According to ML-r2SCAN, In4Si6BN13 [C2] has an electronic part of the relative permittivity at the r²SCAN level of 5.01.